Estimates, from a fitted model

For each compound: ML-estimated high-frequency dielectric constant; ML-estimated band gap E_g [eV]
Pb₀.₀₆Ba₀.₉₄CuP₂O₇ is 2.95, 3.1
ZrNF is 5.2, 3.1
Mg2B2Se5 is 5.4, 2.9
BiS₆Y₃ is 7.8, 1.6
Ru₃C₈O₈ is 3.94, 3.0
Nb2PtS5 is 17.0, 0.58
Sn₀.₉Sr₀.₁S is 12.6, 1.2
Re₃Tb₆Br₁₆ is 4.36, 1.8